1. La4CuAg2Sn2Au2 [P-1]: ML-r²SCAN reflectance at 633 nm 51.7 %
2. Ca5AlB8Ir8 [P1]: ML-r²SCAN reflectance at 633 nm 42.1 %